ML-r2SCAN+rVV10 gives Fr1 Na1 Te1 (space group P4/nmm, No. 129) a CBM effective mass of 0.22 m₀.